Machine-learning estimates, not calculations

We ran ML-r2SCAN+rVV10 on R-3m SrSn2As2(0001) on F-43m InAs(111)A (remark: this method failed a lab check: work of separation) and found that its work of separation is 0.74 J/m².